Estimates from a network trained on simulations for materials that may not exist (not calculations).

CMg₂ (#5) was studied in ML-r²SCAN+rVV10, where its ΔE_f equals 0.12 eV atom⁻¹. CuFFeH₂O₃ (#11) was studied in ML-r²SCAN+U+rVV10, where its ΔE_f equals -1.40 eV atom⁻¹. Within ML-r²SCAN+rVV10, IrLa₆Sn₂ (#189) is found to have a ΔE_f of -0.70 eV atom⁻¹. Ir₅Ti₄Y (#123) was studied in ML-r2SCAN, where its ΔE_f equals -0.93 eV atom⁻¹.